| Formula | Symmetry | Theory | Static dielectric constant ε0 |
|---|---|---|---|
| Ca2Mg2(TiN2)N2 | P63/mmc | ML-HSE | 19 |
| TlHfO(AsO4) | C2 | ML-r²SCAN | 21 |
| Rb2Hf(IO3)6 | R-3 | ML-r²SCAN | 13 |
| TlSiSnGeO7 | I4/mcm | ML-r²SCAN | 16 |
| Ba2Ca2Sb2O | I4/mmm | ML-r²SCAN and r²SCAN+rVV10 | 19 |
| La2LuSbAs2Se9 | P21/m | ML-r²SCAN | 35 |
| Mg6Mn6Nb2O21 | P1 | ML-r²SCAN+U and PBEsol+U | 16 |
| LaCeH2S2 | P-6m2 | ML-HSEsol | 17 |
| Ba2GeH6 | Cmce | ML-r²SCAN | 15 |
| Sc14Ge7Bi2S31 | P6422 | ML-r²SCAN and r²SCAN+rVV10 | 25 |
| Sr4Rh6O12S | I-43m | ML-r²SCAN | 15 |
| MoO2(SeO3) | Cc | ML-r²SCAN | 15 |
| LiSrCuO2 | P-1 | ML-r²SCAN | 11 |
| CsAlH4 (caesium aluminium hydride) | Pnma | ML-r²SCAN | 6.2 |
| RbCOF3 (rubidium trifluoromethanolate) | P21/c | ML-r²SCAN | 4.5 |
| SrTi2TeO6 | R3m | ML-r²SCANh | 25 |
| SrLa2Te4 | Pnma | ML-r²SCAN | 17 |
| CsLaS2 | R-3m | ML-r²SCAN and r²SCAN+rVV10 | 12 |
| MgSc2HfS6 | Pc | ML-r²SCAN | 23 |
| Bi2MoO6 | C2/c | ML-r²SCANh | 39 |
| RbBaGdMo3O12 | Cc | ML-r²SCAN+U, with HSE06's ε∞ | 10 |
| NaGdTe4 | P4/nbm | ML-r²SCAN | 16 |
| GeSiSe3 | C2/m | ML-PBEsol+U | 11 |
| Lu2ZnO4 | Cm | ML-r²SCAN | 14 |
| Sr7Cl2F12 | P-6 | ML-r²SCAN and HSE06 | 9 |
| C10H10N2O3 | P-1 | ML-r²SCAN | 4.3 |
| Ba6PN2F3 | C2/m | ML-r²SCAN+rVV10 and HSE06 | 33 |
| MnCl2 (manganous chloride) | Pa-3 | ML-PBE0 | 10 |
| SbCO3 | R-3m | ML-r²SCAN and r²SCAN+rVV10 | 32 |
| KAlTiO3 | C2/c | ML-r²SCAN | 11 |
| La2Hf2O7 (LHO) | Cmc21 | ML-r²SCANh | 32 |
| Mg2P3Cl | C2/c | ML-r²SCAN | 10 |